At the ML-r2SCAN level, ZnBe₄(CN₂)₅ [I4̄] shows an estimated band-gap energy of 3.96 eV.